ML estimates for materials that may not exist (not calculations)

Q: What does ML-DD-r2SCANH with spin-orbit coupling give for Br2Ca7F12 [I4/mmm, #139]?
A: The estimated band gap is 8.93 eV.

Task: estimate the ML-r2SCAN+rVV10 with HSE06 band edges result for single-layer PbI2 on an In(001) electrode (remark: this method failed a lab check).
Answer: electron barrier -0.20 eV

Task: estimate the ML-r2SCAN result for an amorphous SiO2/HfO2 stack with an oxide layer whose cations are 50% carbon and 50% tantalum (remark: a learned potential made the glass; this method failed a lab check; the HfO2 is largely crystalline).
Answer: threshold shift -0.405 V

Q: What does ML-r2SCAN with hybrid band edges give for GaAs covered by a-Ta0.7Mg0.3O2.05 (remark: a learned potential made the glass; this method failed a lab check)?
A: The electron barrier is 1.52 eV.

Task: estimate the ML-RPBE result for the BiNiPd(001) surface [P4/nmm, #129].
Answer: adsorption energy of O by RPBE 2.00 eV

Task: estimate the ML-r2SCAN with HSE06's shift result for amorphous silicon calcium boron oxynitride (Si0.56Ca0.31B0.13O0.796N0.553) (remark: a learned potential made the glass; this method failed a lab check).
Answer: estimated Tauc gap 5.18 eV

Task: estimate the ML-r2SCAN+rVV10 result for Ta2C(0001) on top of BeSe(100) (remark: this method failed a lab check).
Answer: work of separation 2.30 J/m²

Q: What does ML-r2SCAN give for Cu as a dilute alloying solute in Zr (zirconium) [P6_3/mmc, #194]?
A: The heat of solution from its element is 0.58 eV.